Approximate values from a learned model for possibly hypothetical materials (not calculations):

Task: estimate the ML-DFT-r2SCAN result for Pt/Co site exchange in V₃Co₂Pt₂ (space group Cmmm, no. 65) (charge: 0).
Answer: formation energy of a close antisite pair 0.12 eV

Task: estimate the ML-r2SCAN+U result for Mo/Ba site exchange in Ba₂MoCl₄F₄ (space group R3, no. 146) (charge: 0).
Answer: formation energy of a close antisite pair 3.51 eV

Q: What does ML-r2SCAN+U+rVV10 give for Co/Te site exchange in CoGeTeP₆ (space group P2₁2₁2, no. 18) (charge: 0)?
A: The formation energy of a close antisite pair is 2.72 eV.

Q: What does ML-DFT-r2SCAN give for B and Au on each other's sites in La2BAu3 (space group Pmm2) (charge: 0)?
A: The formation energy of a close antisite pair is 1.33 eV.

Task: estimate the ML-DFT-r2SCAN result for Ir/Ga site exchange in Ir₃GaAs₂ (space group Pnma, no. 62) (charge: 0).
Answer: formation energy of a close antisite pair 2.38 eV

Q: What does ML-r2SCAN+rVV10 give for Cd/Ba site exchange in CdBaTe₂ (space group R3m, no. 160) (charge: 0)?
A: The formation energy of a close antisite pair is 1.52 eV.

Task: estimate the ML-DFT-r2SCAN result for Co and Cu on each other's sites in CuCoGe (space group Pnma) (charge: 0).
Answer: formation energy of a close antisite pair 0.40 eV

Task: estimate the ML-DFT-r2SCAN result for Cu/Na site exchange in Na₂Cu₂UO₂S₄ (space group P1̄, no. 2) (charge: 0).
Answer: formation energy of a close antisite pair 1.09 eV

Q: What does ML-DFT-r2SCAN give for Pt and Ti on each other's sites in BaTiPt3O9 (space group P-6c2) (charge: 0)?
A: The formation energy of a close antisite pair is 0.46 eV.

Task: estimate the ML-DFT-r2SCAN result for Y/O site exchange in CaY₅Be₄P₈ON₂₁ (space group Cm, no. 8) (charge: 0).
Answer: formation energy of a close antisite pair 9.31 eV

Q: What does ML-DFT-r2SCAN give for In and Zr on each other's sites in Zr3InN (space group Cmcm) (charge: 0)?
A: The formation energy of a close antisite pair is 3.40 eV.

Q: What does ML-DFT-r2SCAN give for As/Sr site exchange in Sr₈As₂N₃ (space group C2/m, no. 12) (charge: 0)?
A: The formation energy of a close antisite pair is 4.75 eV.

Task: estimate the ML-DFT-r2SCAN result for Ni and Ge on each other's sites in CaNiGe (space group Pnma) (charge: 0).
Answer: formation energy of a close antisite pair 1.68 eV

Q: What does ML-DFT-r2SCAN give for Ta/W site exchange in Ta₂₀Nb₅Mo₁₅W₈ (space group Amm2, no. 38) (charge: 0)?
A: The formation energy of a close antisite pair is -0.17 eV.

Task: estimate the ML-DFT-r2SCAN result for Ga and Ti on each other's sites in Ti5Ga4 (space group P63/mcm) (charge: 0).
Answer: formation energy of a close antisite pair 1.49 eV

Q: What does ML-r2SCAN+rVV10 give for Se/Hf site exchange in Hf₈Sc₄Te₂Se₅ (space group R3, no. 146) (charge: 0)?
A: The formation energy of a close antisite pair is 3.07 eV.